Machine-learning estimates, not calculations

Nb$_{3}$B$_{2}$(110) [P4/mbm]/Ca$_{4}$P$_{2}$O(001) [I4/mmm]
functional: ML-r2SCAN+rVV10
remark: this method failed a lab check: work of separation
work of separation: 1.7 J/m²